Crystal  Functional  Density [g/cm³]
amorphous Al76Si17Y7 oxide  an ML model of a learned potential  3.00
Si–Sc–Y–O–N glass (32 at.% Si, 4.1 at.% Sc, 1.5 at.% Y, 41.7 at.% O and 20.6 at.% N)  an ML model of a learned potential  2.79
amorphous Si65Sc35 oxynitride with 9% N  an ML model of a learned potential  2.77
89.7SiO2·7.2MgO·3.1La2O3 glass  an ML model of a learned potential  2.46
B–Sr–O–N glass (32 at.% B, 13.7 at.% Sr, 39 at.% O and 15.2 at.% N)  an ML model of a learned potential  3.28
amorphous Ge19Ga7Te74  an ML model of a learned potential  5.34
Si–Y–Sr–O–N glass (26 at.% Si, 6.1 at.% Y, 6.1 at.% Sr, 50.6 at.% O and 11.1 at.% N)  an ML model of a learned potential  3.29
GaSbSeS glass (atomic ratio Ga:Sb:Se:S = 29:24:25:22)  an ML model of a learned potential  4.70
Si₂₄.₃Sc₈.₁Al₂.₈O₆₄.₉ glass  an ML model of a learned potential  2.50
Si–Ta–Ti–O–N glass (13.8 at.% Si, 13.5 at.% Ta, 8.1 at.% Ti, 38.8 at.% O and 25.8 at.% N)  an ML model of a learned potential  5.16
amorphous Si59Y25Mg16 oxynitride with 27% N  an ML model of a learned potential  3.43
GaSbSe glass (atomic ratio Ga:Sb:Se = 54:8:38)  an ML model of a learned potential  4.81